{"formula": "amorphous Nb0.7Ti0.3O1.43N0.61 on GaN", "xc": "ML-r2SCAN with hybrid band edges", "remark": "a learned potential made the glass; this method failed a lab check", "conduction band discontinuity (Nb₀.₇Ti₀.₃O₁.₄₃N₀.₆₁ relative to GaN) [eV]": 0.14}
{"formula": "Ba2MnSe4", "sg": "Pnma", "xc": "ML-r2SCAN+rVV10", "ωp [eV]": 1.25}
{"formula": "Tb3Cu4Si4", "sg": "Immm", "xc": "ML-DFT-r2SCAN", "remark": "4f levels left out", "estimated Eg [eV]": 0.00}
{"formula": "Sn/In0.125Al0.875P on Ge(110)", "xc": "ML-HSE06+SOC", "remark": "this method failed a lab check", "conduction band lineup (In₀.₁₂₅Al₀.₈₇₅P measured from Sn) [eV]": 0.14}
{"formula": "orthorhombic Fe₄ZnBi", "sg": "Cmcm", "case": "(130) surface", "xc": "ML-DFT-r2SCAN", "r²SCAN adsorption energy of F [eV]": -1.05}
{"formula": "B2 TbMg(110)/antifluorite Mg₂Si(111)", "xc": "ML-r2SCAN+rVV10", "remark": "this method failed a lab check", "ideal work of separation [J m-2]": 1.30}
{"formula": "In4P2S3", "sg": "Imm2", "case": "temperature: 300", "xc": "ML-r2SCAN+rVV10", "direction-averaged phonon thermal conductivity of the isotopically pure crystal at room temperature from the Boltzmann transport equation with r2SCAN [W/mK]": 6.6}
{"formula": "glassy 81.5SnO₂·12.7ZnO·5.8Al₂O₃", "xc": "ML-r2SCAN+rVV10", "remark": "a learned potential made the glass", "formation energy relative to the pure elements [eV atom⁻¹]": -1.86}
{"formula": "tetragonal Ba₂SrInO", "sg": "P4/mmm", "xc": "ML-r2SCAN+rVV10", "formation enthalpy [eV atom⁻¹]": -1.43}
{"formula": "(Ca,Tm)Ox-inserted amorphous SiO₂/HfO₂ (inserted cations: 50% Ca, 50% Tm)", "xc": "ML-DFT-r2SCAN", "remark": "a learned potential made the glass; this method failed a lab check; the HfO2 is largely crystalline", "Vth shift [V]": -0.597}
{"formula": "trigonal CaBe₂Te₂Se", "sg": "P3m1", "xc": "ML-r2SCAN+rVV10", "estimated Eg [eV]": 1.82}
{"formula": "orthorhombic TlAsS₃", "sg": "Cmc2₁", "xc": "ML-r2SCAN+rVV10", "CBM effective mass [m₀]": 0.52}
{"formula": "cubic Ge(100) on top of orthorhombic CaTiO₃(010)", "xc": "ML-r2SCAN+rVV10 with HSE06 band edges", "valence band lineup (Ge measured from CaTiO₃) [eV]": 3.58}
{"formula": "hexagonal Ca₃Al₄Sn₂", "sg": "P6̄2m", "xc": "ML-DFT-r2SCAN", "ωp [eV]": 3.80}
{"formula": "Os(0001) on NiSi2(110) (fluorite structure)", "xc": "ML-r2SCAN+rVV10", "remark": "this method failed a lab check", "ideal work of separation [J m-2]": 4.37}
{"formula": "tetragonal Sc₃Cu₇Si₆SnSb", "sg": "P4mm", "xc": "ML-DFT-PBEsol", "room-temperature resistivity [uOhm cm]": 15.4}
{"formula": "monoclinic Ba₃Zr₂S₇", "sg": "P2₁/m", "case": "(100) surface", "xc": "ML-r2SCAN+rVV10", "ionization energy [eV]": 4.89}
{"formula": "cubic Ca₃PrPd₄", "sg": "Im3̄m", "case": "neutral vacancy on the Ca sublattice, Ca-rich", "xc": "ML-DFT-r2SCAN", "formation energy E_f [eV]": 2.04}
{"formula": "ZnMnSeS", "sg": "R3m", "case": "Co on Zn's site", "xc": "an ML model of the study of a defect (r2SCAN, against HSE06's band edges)", "remark": "further charges may be stable", "mid-gap defect formation energy in the most favourable chemical-potential limit [eV]": 0.16}
{"formula": "As(011̄2) contact to monolayer h-BN", "xc": "ML-r2SCAN+rVV10 with HSE06 band edges", "remark": "this method failed a lab check", "Ec − EF at the interface [eV]": 3.27}
{"formula": "orthorhombic Be₆Zn₃CdHgTe₁₁", "sg": "Amm2", "xc": "ML-r2SCAN+rVV10", "hole effective mass [m₀]": 0.48}
{"formula": "triclinic CsKSe", "sg": "P1", "xc": "ML-r2SCAN+rVV10", "CBM effective mass [m₀]": 0.33}
{"formula": "cubic Ba₂PaWO₆", "sg": "Fm3̄m", "case": "neutral vacancy on the O sublattice, O-rich", "xc": "ML-DFT-r2SCAN", "formation energy E_f [eV]": 6.40}
{"formula": "amorphous Sb36P36Te28", "xc": "ML-r2SCAN+rVV10", "remark": "a learned potential made the glass", "formation energy relative to the pure elements [eV atom⁻¹]": 0.09}